Estimates, from a fitted model

As for Zn2.88Co0.1O4, its ML-estimated longitudinal sound speed is 6.7 km/s. As for Mg3Ga2Ge3O12, its ML-estimated longitudinal sound speed is 7.6 km/s. As for Ni4Sb1.15Sn10.85, its ML-estimated longitudinal sound speed is 4.3 km/s.